- Ge33Si4Sb4Te10Se49 glass: ML-HSE06 hybrid DFT (remark: a learned potential made the glass) estimated gap without tail states 1.88 eV
- amorphous Y79Sb15Sc6 oxide: ML-r2SCAN meta-GGA (remark: a learned potential made the glass) estimated band gap (tail states included) 3.59 eV
- (SiO2)0.451(MgO)0.451(Al2O3)0.099 glass: ML-r2SCAN meta-GGA (remark: a learned potential made the glass) estimated band gap (tail states included) 4.22 eV
- (SiO2)0.711(MgO)0.216(Ta2O5)0.031(SrO)0.041 glass: ML-r2SCAN meta-GGA (remark: a learned potential made the glass) estimated band gap (tail states included) 4.19 eV
- AlO1.036N0.309 glass: ML-HSE06 hybrid DFT (remark: a learned potential made the glass) estimated band gap (tail states included) 4.04 eV
- amorphous Ge29Si10Se61: ML-r²SCAN+D3 (remark: a learned potential made the glass) estimated gap without tail states 1.78 eV
- Ge23Si10Sb29Te38 glass: ML-HSE06 hybrid DFT (remark: a learned potential made the glass) estimated gap without tail states 1.28 eV
- amorphous Sb11Si21Ga56Se12: ML-HSE06 hybrid DFT (remark: a learned potential made the glass) estimated gap without tail states 1.77 eV
- amorphous Sb44Al32Ta24 oxide: ML-HSE06 hybrid DFT (remark: a learned potential made the glass) estimated band gap (tail states included) 4.20 eV
- Ga8Ge9As47Te36 glass: ML-HSE06 hybrid DFT (remark: a learned potential made the glass) estimated gap without tail states 1.46 eV
- (SiO2)0.675(Al2O3)0.252(Sc2O3)0.073 glass: ML-r2SCAN meta-GGA (remark: a learned potential made the glass) estimated band gap (tail states included) 4.33 eV
- amorphous Sb70Y30 oxide: ML-HSE06 hybrid DFT (remark: a learned potential made the glass) estimated band gap (tail states included) 3.84 eV
- amorphous Ge13Te81Se6: ML-HSE06 hybrid DFT (remark: a learned potential made the glass) estimated gap without tail states 1.26 eV
- (Al2O3)0.34(SiO2)0.611(La2O3)0.049 glass: ML-r2SCAN meta-GGA (remark: a learned potential made the glass) estimated band gap (tail states included) 4.27 eV
- Zn0.77Ti0.23O0.925N0.203 glass: ML-HSE06 hybrid DFT (remark: a learned potential made the glass) estimated band gap (tail states included) 3.18 eV
- Si11Sb22Se67 glass: ML-r²SCAN+D3 (remark: a learned potential made the glass) estimated gap without tail states 1.58 eV
- amorphous Si5Sb6Se89: ML-HSE06 hybrid DFT (remark: a learned potential made the glass) estimated gap without tail states 2.07 eV
- Ta26Te74 glass: ML-HSE06 hybrid DFT (remark: a learned potential made the glass) estimated gap without tail states 1.50 eV
- amorphous Si62Ta25Y13 oxide: ML-HSE06 hybrid DFT (remark: a learned potential made the glass) estimated band gap (tail states included) 5.20 eV
- amorphous Al76Si24 oxide: ML-r2SCAN meta-GGA (remark: a learned potential made the glass) estimated band gap (tail states included) 4.31 eV
- (TiO2)0.59(GeO2)0.41 glass: ML-r2SCAN meta-GGA (remark: a learned potential made the glass) estimated band gap (tail states included) 3.07 eV
- (SrO)0.796(SiO2)0.157(Ta2O5)0.047 glass: ML-HSE06 hybrid DFT (remark: a learned potential made the glass) estimated band gap (tail states included) 4.42 eV
- (SiO2)0.701(Al2O3)0.195(Ta2O5)0.104 glass: ML-HSE06 hybrid DFT (remark: a learned potential made the glass) estimated band gap (tail states included) 5.05 eV
- Si0.6Sr0.24Mg0.16O0.868N0.488 glass: ML-HSE06 hybrid DFT (remark: a learned potential made the glass) estimated band gap (tail states included) 4.16 eV
- Ge11Si11Sb21Te57 glass: ML-r²SCAN+D3 (remark: a learned potential made the glass) estimated gap without tail states 1.10 eV
- amorphous S48La46Mg6 oxide: ML-HSE06 hybrid DFT (remark: a learned potential made the glass) estimated band gap (tail states included) 5.54 eV
- amorphous Ge23As12Si45Ga20: ML-HSE06 hybrid DFT (remark: a learned potential made the glass) estimated gap without tail states 1.93 eV
- amorphous Si33Se67: ML-HSE06 hybrid DFT (remark: a learned potential made the glass) estimated gap without tail states 3.02 eV
- (SiO2)0.65(SrO)0.31(TiO2)0.04 glass: ML-r2SCAN meta-GGA (remark: a learned potential made the glass) estimated band gap (tail states included) 3.57 eV
- Ge10Si8As11Te17Se54 glass: ML-r²SCAN+D3 (remark: a learned potential made the glass) estimated gap without tail states 1.57 eV
- amorphous As70Al19Ti11 oxide: ML-HSE06 hybrid DFT (remark: a learned potential made the glass) estimated band gap (tail states included) 4.47 eV
- amorphous Sb61Y30Mg9 oxide: ML-HSE06 hybrid DFT (remark: a learned potential made the glass) estimated band gap (tail states included) 3.97 eV